# Estimates from a network trained on simulations

NaF₂ [Pbca, orthorhombic]
functional: ML-r²SCAN and HSE06
ionic permittivity: 3.79